Properties predicted by machine learning

Calculations on rhombohedral CaBi2As2O7 in R32, #155 with ML-r2SCAN meta-GGA yield an energy offset between the first and second valence bands of 0.260 eV.

Calculations on monoclinic LuPW4S14 in C2/c, #15 with ML-r2SCAN+rVV10 yield an energy offset between the first and second valence bands of 0.005 eV.

With ML-r2SCAN+rVV10, we obtain for triclinic C12H8As8 in P-1, #2 an energy offset between the first and second valence bands of 0.150 eV.

Calculations on orthorhombic caesium tetrachloromercurate in Pbam, #55 with ML-r2SCAN+rVV10 yield an energy offset between the first and second valence bands of 0.002 eV.